Task: estimate the ML-DFT (r2SCAN) result for glassy WO$_{3}$-SiO$_{2}$-B$_{2}$O$_{3}$ (30.5 mol% SiO$_{2}$ and 1.5 mol% B$_{2}$O$_{3}$, balance WO$_{3}$) (remark: a learned potential made the glass).
Answer: total dielectric constant (electronic + ionic) 8.0

Task: estimate the ML-DFT (r2SCAN) result for glassy Al$_{0.51}$Ba$_{0.49}$O$_{0.51}$N$_{0.49}$ (remark: a learned potential made the glass).
Answer: total dielectric constant (electronic + ionic) 14.6

Task: estimate the ML-DFT (r2SCAN) result for glassy Se$_{80}$Si$_{14}$Ge$_{6}$ (remark: a learned potential made the glass).
Answer: total dielectric constant (electronic + ionic) 6.85

Task: estimate the ML-DFT (r2SCAN) result for amorphous Al62Si38 oxynitride with 48% N (remark: a learned potential made the glass).
Answer: total dielectric constant (electronic + ionic) 8.7

Q: What does ML-DFT (r2SCAN) give for glassy Ge$_{0.89}$Si$_{0.11}$O$_{2}$ (remark: a learned potential made the glass)?
A: The total dielectric constant (electronic + ionic) is 5.37.

Q: What does ML-DFT (r2SCAN) give for amorphous Si63W37 oxynitride with 40% N (remark: a learned potential made the glass)?
A: The total dielectric constant (electronic + ionic) is 8.8.

Q: What does ML-DFT (r2SCAN) give for glassy Te$_{56}$S$_{23}$Si$_{21}$ (remark: a learned potential made the glass)?
A: The total dielectric constant (electronic + ionic) is 13.8.

Task: estimate the ML-DFT (r2SCAN) result for glassy La$_{0.82}$Al$_{0.18}$O$_{0.61}$N$_{0.59}$ (remark: a learned potential made the glass).
Answer: total dielectric constant (electronic + ionic) 27.4

Task: estimate the ML-DFT (r2SCAN) result for glassy Zr$_{0.86}$Hf$_{0.14}$O$_{1.53}$N$_{0.31}$ (remark: a learned potential made the glass).
Answer: total dielectric constant (electronic + ionic) 25.8

Task: estimate the ML-DFT (r2SCAN) result for glassy B$_{2}$O$_{3}$-Ta$_{2}$O$_{5}$-BaO (35.2 mol% B$_{2}$O$_{3}$ and 28.7 mol% Ta$_{2}$O$_{5}$, balance BaO) (remark: a learned potential made the glass).
Answer: total dielectric constant (electronic + ionic) 11.2

Task: estimate the ML-DFT (r2SCAN) result for glassy S$_{67}$B$_{25}$Se$_{5}$Sb$_{3}$ (remark: a learned potential made the glass).
Answer: total dielectric constant (electronic + ionic) 5.91

Task: estimate the ML-DFT (r2SCAN) result for glassy Te$_{46}$As$_{44}$Nb$_{10}$ (remark: a learned potential made the glass).
Answer: total dielectric constant (electronic + ionic) 23.5

Q: What does ML-DFT (r2SCAN) give for a-HfSiON (23.5 at.% Hf, 18.5 at.% Si, 5.8 at.% O and 52.2 at.% N) (remark: a learned potential made the glass)?
A: The total dielectric constant (electronic + ionic) is 17.9.

Task: estimate the ML-DFT (r2SCAN) result for glassy Te$_{38}$As$_{30}$Ge$_{16}$S$_{16}$ (remark: a learned potential made the glass).
Answer: total dielectric constant (electronic + ionic) 17.3

Task: estimate the ML-DFT (r2SCAN) result for melt-quenched amorphous Hf$_{85}$Fe$_{15}$ (ρ = 2.289 g/cm³) (remark: a learned potential made the glass).
Answer: total dielectric constant (electronic + ionic) 17.0

Q: What does ML-DFT (r2SCAN) give for glassy Se$_{47}$Ga$_{27}$Al$_{26}$ (remark: a learned potential made the glass)?
A: The total dielectric constant (electronic + ionic) is 11.8.